Surrogate-model predictions

ML-estimated hybrid DFT (HSE06) gives Sb on C's site next to vanadium (V, which isn't a vacancy) on Si's site in 4H-SiC (P63mc) a binding energy of the complex (> 0 is attractive) for Sb_C[+] + vanadium_Si[−] → (Sb_C-vanadium_Si)[0] of 1.27 eV.
ML-hybrid DFT (HSE06) predicts that a complex of a beryllium substitutional on zinc and a silver substitutional on zinc in ZnO (remark: shallow levels aren't counted) has a (0/+) CTL above the VBM of 0.28 eV.